Machine-learning estimates, not calculations

compound & symmetry & system & functional & result \\
\hline
InP (indium monophosphide) & - & (In_i + B_In) complex & ML-HSE06 & binding energy (positive if they attract) (B_In(0) + In_i(+3) → B_In–In_i(+3)) 0.73 eV \\
cuprite dicopper oxide & Pn-3m, no. 224 & interstitial Ar (Ar_i) diffusion, q=0 & ML-HSE06 & migration barrier 0.29 eV \\